Estimates, from a fitted model

Columns: ML-estimated atomic volume Ω [Å³/atom]; ML-estimated melting point [K]; ML-estimated Debye temperature [kelvins]; ML-estimated modulus of rigidity [gigapascals]; ML-estimated modulus of elasticity [gigapascals]
Cs2CdS1.4Se0.6O6 18.57 1036 236 16.9 41.8
As6Ca3RhZn 21.6 1353 270 33.8 85
Ca2MoNiO6 11.38 1918 508 71 182
Br9NSn3 (P21/c) 32.9 430 119 6.1 15.7
GdH6Au3C6N6O3 14.26 599 189 8.8 22.7
Rb3S3Sn 32.9 979 168 8.7 22.8
Ba2H2O4Sr 15.37 1298 270 24.5 63
LaH5C5BrFeO2 13.32 794 268 11.7 30.5
YbMgNi 20.8 956 231 24.2 64
AgMnO6Si2 11.18 1378 460 47.8 122
MoO7V2 13.26 1312 387 34.6 85
AgEuSn 25.7 1285 215 29.4 72
Ho8Mn4O21Sr5 13.74 2121 385 68 164
Zn3S3O10 12.14 949 403 31.4 79
Ba3LuO9Y3 16.60 2320 383 60 153
Ir2S7Sm2 18.85 1713 312 53 133
CrHg2NaO4 14.60 1151 234 26.7 70
PrCs3Br6 43.3 1035 115 6.0 15.7
B3F12Na4 12.13 562 298 11.2 26.9
Ba1.4Sr0.6YbReO6 14.28 2093 374 62 162
CoF7KZr 14.14 1133 356 27.0 66
Tb2TeS2 (I4/mmm) 27.6 1923 224 27.4 70
Dy15H16Cl2P4OZn 15.50 1555 332 48.6 119
Ni0.3Ba1.7In2Sb2OF2 (I4/mmm) 23.2 1233 204 24.6 62
W2Al 15.25 2468 415 135 332
K3Sr2CeFe2F16 15.11 1059 328 22.8 58
NaPrS2 24.4 1759 294 27.3 68
Zn1.8Pt0.2Bi2S6 (C2/m) 23.2 1039 220 20.3 52
IO8OsP2 15.69 836 270 22.3 55
AsCoHf 14.93 1954 374 94 238
Na1.7Tl0.3PdN4O12 13.52 545 246 9.5 24.3
Fe8Li2O13 10.38 1584 542 60 163